Estimated by a model fitted to DFT

{"compound": "Fd-3m LaMg2(100) on I41md NbAs(001)", "method": "ML-predicted r2SCAN+rVV10", "interfacial work of separation [J/m2]": 2.81}
{"compound": "Ti2C(110) with a PtCoO2(01-12) overlayer", "method": "ML-predicted r2SCAN+rVV10", "interfacial work of separation [J/m2]": 3.79}
{"compound": "KLaO2(10-14) with a MoP(10-11) overlayer", "method": "ML-predicted r2SCAN+rVV10", "remark": "this method failed a lab check: work of separation", "interfacial work of separation [J/m2]": 0.98}
{"compound": "TaO2(110) with a Ta4AlC3(0001) overlayer", "method": "ML-predicted r2SCAN+rVV10", "interfacial work of separation [J/m2]": 2.89}
{"compound": "cubic CdS(110) with an YGe(010) overlayer", "method": "ML-predicted r2SCAN+rVV10", "remark": "this method failed a lab check: work of separation", "interfacial work of separation [J/m2]": 1.4}
{"compound": "ThNiSn(100) with a ThOTe(001) overlayer", "method": "ML-predicted r2SCAN+rVV10", "interfacial work of separation [J/m2]": 0.94}
{"compound": "R-3 Mo3Te4(10-11) on Fm-3m PbF2(110)", "method": "ML-predicted r2SCAN+rVV10", "remark": "this method failed a lab check: work of separation", "interfacial work of separation [J/m2]": 0.31}
{"compound": "I4/mmm TaNi2(112) on Fm-3m CoSi2(110)", "method": "ML-predicted r2SCAN+rVV10", "interfacial work of separation [J/m2]": 4.19}
{"compound": "hexagonal YSi2(11-20) with a Ta2Te3(20-1) overlayer", "method": "ML-predicted r2SCAN+rVV10", "interfacial work of separation [J/m2]": 0.53}
{"compound": "SrP(10-10) with a Ba2NF(10-14) overlayer", "method": "ML-predicted r2SCAN+rVV10", "interfacial work of separation [J/m2]": 1.01}
{"compound": "NaI(100) with a MgSe2(100) overlayer", "method": "ML-predicted r2SCAN+rVV10", "interfacial work of separation [J/m2]": 0.45}
{"compound": "TaB2(10-11) with a LaCu2(0001) overlayer", "method": "ML-predicted r2SCAN+rVV10", "interfacial work of separation [J/m2]": 2.82}
{"compound": "HfSi2(021) with an YGa2(11-20) overlayer", "method": "ML-predicted r2SCAN+rVV10", "interfacial work of separation [J/m2]": 2.27}
{"compound": "Pm-3m Ti3AlN(100) on R3m CsGeI3(11-20)", "method": "ML-predicted r2SCAN+rVV10", "remark": "this method failed a lab check: work of separation", "interfacial work of separation [J/m2]": 1.66}
{"compound": "BaSnO3(110) with a LiTa3O8(110) overlayer", "method": "ML-predicted r2SCAN+rVV10", "interfacial work of separation [J/m2]": 1.12}
{"compound": "Pm-3m LaMg(100) on I4/mmm La2BiO2(103)", "method": "ML-predicted r2SCAN+rVV10", "interfacial work of separation [J/m2]": 1.46}
{"compound": "corundum-type Al2O3(0001) covered by Tl(0001)", "method": "ML-predicted r2SCAN+rVV10", "remark": "this method failed a lab check: a work of adhesion's change between two substrates", "interfacial work of separation [J/m2]": 0.64}
{"compound": "Nb3Pt(100) with a ZrW2(100) overlayer", "method": "ML-predicted r2SCAN+rVV10", "interfacial work of separation [J/m2]": 6}
{"compound": "KCl(100) with an YSb(100) overlayer", "method": "ML-predicted r2SCAN+rVV10", "remark": "this method failed a lab check: work of separation", "interfacial work of separation [J/m2]": 0.54}
{"compound": "Fd-3m C(110) on Pnma Sr3SiO(100)", "method": "ML-predicted r2SCAN+rVV10", "interfacial work of separation [J/m2]": 1.66}
{"compound": "I-42m Cu2WS4(001) on P4/nmm BiOBr(001)", "method": "ML-predicted r2SCAN+rVV10", "interfacial work of separation [J/m2]": 0.29}
{"compound": "GaP(110) with a LuRh2(110) overlayer", "method": "ML-predicted r2SCAN+rVV10", "remark": "this method failed a lab check: work of separation", "interfacial work of separation [J/m2]": 2.94}
{"compound": "Ni3C(01-12) with a Fe(110) overlayer", "method": "ML-predicted r2SCAN+rVV10", "interfacial work of separation [J/m2]": 4.3}
{"compound": "NaScO2(10-14) with a cubic La(111) overlayer", "method": "ML-predicted r2SCAN+rVV10", "remark": "this method failed a lab check: work of separation", "interfacial work of separation [J/m2]": 0.92}